Task: estimate the ML-HSE06 + SOC result for the AlSb0.6875As0.3125/GaSb0.9375As0.0625 interface grown on GaSb(001) (remark: this method failed a lab check).
Answer: barrier height for electrons going from AlAs0.3125Sb0.6875 to GaAs0.0625Sb0.9375 -0.32 eV

Q: What does ML-r2SCAN+U and HSE06 give for MnCrSb2O8 (Cmmm)?
A: The static dielectric constant ε_0 is 11.9.

Q: What does ML-r²SCAN give for the tetragonal Hg2InZr3Hf3C3(100) surface (P4mm, #99)?
A: The vacuum work function is 3.73 eV.

Q: What does ML-HSE give for Si on Ga's site in CaGa2O4 (Pna21) (remark: further charges may be stable)?
A: The trap level E_t − E_v (+/0) is 4.99 eV.

Task: estimate the ML-r2SCAN+rVV10 with HSE06 band edges result for orthorhombic TiSi(001) on orthorhombic BaSiN2(010) (remark: this method failed a lab check).
Answer: Schottky barrier height for electrons 2.88 eV

Q: What does ML-r2SCAN+rVV10 with HSE06 band edges give for cubic ScPt3(111) on orthorhombic AlGaN2(110) [wurtzite (10-10)], coincidence cell 2 (remark: this method failed a lab check)?
A: The Schottky barrier height for electrons is 2.26 eV.

Q: What does ML-r2SCAN+rVV10 give for trigonal Ca9As2S6 (P-31m, #162)?
A: The mean κ_lat at room temperature with no phonon–isotope scattering (r2SCAN phonon BTE) is 3.6 W m⁻¹ K⁻¹.

Task: estimate the ML-RPBE result for the rhombohedral Pt3Te2Se6(0001) surface (R-3, #148).
Answer: ΔE_ads(OH) at the RPBE level 0.94 eV

Q: What does ML-r²SCAN give for the cubic Ni4MgBa(110) surface (F-43m, #216)?
A: The surface energy per unit area is 0.94 J/m^2.

Task: estimate the ML-r2SCAN+rVV10 result for monoclinic Bi2Sr2S5 (C2/m, #12) (300 K).
Answer: isotopically pure lattice thermal conductivity 1.57 W m⁻¹ K⁻¹

Q: What does ML-r2SCANh give for Ca3Y2O6 (I4/mmm)?
A: The static dielectric constant ε_0 is 28.5.

Task: estimate the ML-r²SCAN result for Sc4Al2Si2GeO15 (P1).
Answer: effective hole mass 6.7 m₀

Q: What does ML-r2SCANh give for tetragonal Mg3Ra2BaO12 (P4/mmm, #123)?
A: The static dielectric constant ε_0 is 13.5.

Q: What does ML-r2SCAN+rVV10 give for C10H18P2Pb (C2/c)?
A: The effective hole mass is 1.49 m₀.

Q: What does ML-r²SCAN give for orthorhombic Sn2Ga11Zn2La5Ca3 (Cmc21, #36)?
A: The shear modulus is 40.6 GPa.

Q: What does an ML model of a dielectric-dependent hybrid + SOC give for the CaSnO3/Pb0.5Sr0.5HfO3 interface grown on SrHfO3(001) (remark: this method failed a lab check)?
A: The barrier height for electrons going from CaSnO3 to Sr0.5Pb0.5HfO3 is 1.31 eV.